At the ML-DFT-PBEsol level, the (131) surface of orthorhombic Ti3BN in Cmcm, no. 63 shows a surface formation energy of 2.61 J m-2.
At the ML-r2SCAN+rVV10 with HSE06 band edges level, I4/mcm Ta2Ni(211) on C2/m In2Ge2O7(110) (remark: this method failed a lab check) shows an n-SBH of -0.15 eV.
At the ML-r2SCAN+rVV10 with HSE06 band edges level, a Ru(10-10)/VFeSb(100) Schottky contact (remark: this method failed a lab check) shows an n-SBH of 0.72 eV.
According to ML-DFT-r2SCAN, a stack with a mixed oxide of lutetium (50%) and niobium (50%) between amorphous SiO2 and amorphous HfO2 at a coverage of 3.6×10¹⁴ cations/cm² (remark: a learned potential made the glass; this method failed a lab check; the HfO2 is largely crystalline) has a threshold voltage shift of -0.066 V.
At the ML-DFT-HSE06 level, orthorhombic InNaK2P2 in Ibam, no. 72 shows a static dielectric constant of 11.6.
At the ML-r2SCAN+rVV10 with HSE06 band edges level, the rhombohedral LaAlO3(0001)/CoF2(100) heterojunction shows a valence-band offset (LaAlO3 minus CoF2) of -0.22 eV.
According to ML-DFT-HSE06, rhombohedral TiGa16Si15O56 in R-3m, no. 166 has a predicted band gap Eg of 5.14 eV.
According to ML-r2SCAN+rVV10 with HSE06 band edges, Ir(001) on B2O3(01−11) (trigonal boria structure) has an n-SBH of 4.08 eV.
At the ML-DFT-r2SCAN level, amorphous aluminum silicon yttrium oxide (Al0.54Si0.33Y0.13O1.665) (remark: a learned potential made the glass) shows a predicted band gap (tail states included) of 4.47 eV.
According to ML-DFT-r2SCAN, (Na,Pa)Ox-inserted amorphous SiO2/HfO2 (inserted cations: 75% Na, 25% Pa) (remark: a learned potential made the glass; this method failed a lab check; the HfO2 is largely crystalline) has a threshold voltage shift of -1.263 V.
According to ML-DFT-r2SCAN, orthorhombic Cu3YGe2 in Pmmn, no. 59 has a ΔHf of -0.39 eV/atom.
At the ML-DFT-r2SCAN level, the (0001) surface of rhombohedral Au2Ag2Ti4Ta in R3m, no. 160 shows a work function of 3.83 eV.